Machine-learning estimates (not calculations):

When amorphous Ge0.29Si0.15As0.18S0.38 is calculated with ML-r2SCAN+rVV10 (remark: a learned potential made the glass), the Young's modulus is 32 GPa.
When amorphous InAlZnOx (In:Al:Zn = 67:24:9) is calculated with ML-r2SCAN+rVV10 (remark: a learned potential made the glass), the Young's modulus is 112 GPa.
When amorphous Ta0.85Bi0.15O2.35 is calculated with ML-r2SCAN+rVV10 (remark: a learned potential made the glass), the Young's modulus is 85 GPa.
We ran ML-r2SCAN+rVV10 on amorphous Ag0.37P0.35Te0.28 (remark: a learned potential made the glass) and found that its Young's modulus is 38 GPa.
When amorphous Hf0.56Zr0.34B0.1O1.95 is calculated with ML-r2SCAN+rVV10 (remark: a learned potential made the glass), the Young's modulus is 140 GPa.
We ran ML-r2SCAN+rVV10 on amorphous K0.11Te0.13Se0.76 (remark: a learned potential made the glass) and found that its Young's modulus is 14 GPa.
When amorphous As12Se48Te40 is calculated with ML-r2SCAN+rVV10 (remark: a learned potential made the glass), the Young's modulus is 16 GPa.
When amorphous Si0.36Al0.24La0.22Sr0.18O1.59 is calculated with ML-r2SCAN+rVV10 (remark: a learned potential made the glass), the Young's modulus is 76 GPa.
We ran ML-r2SCAN+rVV10 on amorphous La0.69B0.23Hf0.06Al0.02O1.53 (remark: a learned potential made the glass) and found that its Young's modulus is 80 GPa.
We ran ML-r2SCAN+rVV10 on amorphous Ga0.38In0.36Al0.2Zn0.06O1.47 (remark: a learned potential made the glass) and found that its Young's modulus is 113 GPa.
When amorphous Zr0.69Te0.31O2 is calculated with ML-r2SCAN+rVV10 (remark: a learned potential made the glass), the Young's modulus is 91 GPa.
We ran ML-r2SCAN+rVV10 on amorphous As–Se (10 at.% As and 90 at.% Se) (remark: a learned potential made the glass) and found that its Young's modulus is 12 GPa.
When amorphous Al0.56P0.31Mg0.13O1.745 is calculated with ML-r2SCAN+rVV10 (remark: a learned potential made the glass), the Young's modulus is 98 GPa.
When amorphous Pb0.64Te0.36O1.36 is calculated with ML-r2SCAN+rVV10 (remark: a learned potential made the glass), the Young's modulus is 29 GPa.
When amorphous Si0.39La0.24Sr0.22Al0.15O1.585 is calculated with ML-r2SCAN+rVV10 (remark: a learned potential made the glass), the Young's modulus is 73 GPa.
When amorphous Ga39H15N25Si21 at 2.474 g/cm³ is calculated with ML-r2SCAN+rVV10 (remark: a learned potential made the glass), the Young's modulus is 137 GPa.
When amorphous Ge0.27As0.13Te0.42Se0.18 is calculated with ML-r2SCAN+rVV10 (remark: a learned potential made the glass), the Young's modulus is 21 GPa.
When amorphous Al0.57Y0.37Ta0.06O1.56 is calculated with ML-r2SCAN+rVV10 (remark: a learned potential made the glass), the Young's modulus is 126 GPa.
We ran ML-r2SCAN+rVV10 on amorphous H-C (43 at.% C, balance H, 1.643 g/cc) (remark: a learned potential made the glass) and found that its Young's modulus is 68 GPa.
When amorphous Fe0.85Zr0.07B0.08 is calculated with ML-r²SCAN (remark: a learned potential made the glass; the modulus is about 15% above a fully relaxed glass's), the Young's modulus is 140 GPa.
We ran ML-r2SCAN+rVV10 on amorphous Ni53C47 at 2.101 g/cm³ (remark: a learned potential made the glass) and found that its Young's modulus is 155 GPa.
When amorphous Ni0.4Nb0.22Hf0.15B0.23 is calculated with ML-r²SCAN (remark: a learned potential made the glass; the modulus is about 15% above a fully relaxed glass's), the Young's modulus is 157 GPa.
We ran ML-r²SCAN on amorphous Zr0.65B0.18P0.17 (remark: a learned potential made the glass; the modulus is about 15% above a fully relaxed glass's) and found that its Young's modulus is 125 GPa.
When amorphous CH (atomic ratio C:H = 50:50, 2.395 g/cc) is calculated with ML-r2SCAN+rVV10 (remark: a learned potential made the glass), the Young's modulus is 356 GPa.
We ran ML-r2SCAN+rVV10 on amorphous Zr0.9Sr0.1O1.9 (remark: a learned potential made the glass) and found that its Young's modulus is 127 GPa.
When amorphous Zn0.55Al0.45O1.225 is calculated with ML-r2SCAN+rVV10 (remark: a learned potential made the glass), the Young's modulus is 108 GPa.
We ran ML-r2SCAN+rVV10 on amorphous Ta0.89Ti0.11O2.45 (remark: a learned potential made the glass) and found that its Young's modulus is 94 GPa.
When amorphous Sb41Ge11Te48 is calculated with ML-r2SCAN+rVV10 (remark: a learned potential made the glass), the Young's modulus is 23 GPa.
When amorphous yttrium boron oxynitride (B/(Y+B) = 0.48, N/(N+O) = 0.25) is calculated with ML-r2SCAN+rVV10 (remark: a learned potential made the glass), the Young's modulus is 96 GPa.
When amorphous Si52B43Ca5 oxide is calculated with ML-r2SCAN+rVV10 (remark: a learned potential made the glass), the Young's modulus is 45 GPa.
When amorphous Zr35Hf29Ta27As9 oxide is calculated with ML-r2SCAN+rVV10 (remark: a learned potential made the glass), the Young's modulus is 117 GPa.
When amorphous Sb0.13Te0.72S0.15 is calculated with ML-r2SCAN+rVV10 (remark: a learned potential made the glass), the Young's modulus is 20 GPa.